BaWNiSb2 (I-4m2, tetragonal)
functional: ML-r²SCAN+rVV10
D(E_F): 0.560 per eV per atom

HfPt9Au2 (P4/mmm, tetragonal)
functional: ML-r2SCAN meta-GGA
C11: 300 GPa